Properties of Ti₀.₈Zr₀.₂
ML-estimated modulus of compression: 100 gigapascals
Properties of PH₄As₄O₆Br
ML-estimated modulus of compression: 23 gigapascals
Properties of Pr₀.₉Sm₀.₁CoO₃
ML-estimated modulus of compression: 180 gigapascals
Properties of TiPSe
ML-estimated modulus of compression: 74 gigapascals